Estimates, from a fitted model

Columns: ML-estimated c lattice parameter [ångströms]; ML-estimated thermal conductivity [W m⁻¹ K⁻¹]; ML-estimated average volume per atom [Å³]; ML-estimated Young's modulus [GPa]
Ti$_{5}$NiSb$_{2}$ [#140], 5.1, 5.2, 17.77, 150
Ta2CdC [P63/mmc], 15.0, 30.6, 15.23, 240
NdAsO [#129], 8.7, 3.20, 18.85, 110
Cd$_{0.92}$Mg$_{0.08}$CO$_{3}$ [#167], 17.0, 3.09, 11.28, 90
Ta$_{6.69}$Ni$_{2.31}$P$_{4}$ [#87], 4.26, 7.5, 14.46, 310
PbFCl-type NdSeF, 7.5, 2.71, 19.34, 120
MgAlGaS4 [R-3m], 22.8, 2.55, 20.3, 74
Cs$_{2}$Nb$_{6}$PbCl$_{17.8}$Br$_{0.2}$ [#148], 21.3, 1.12, 25.2, 33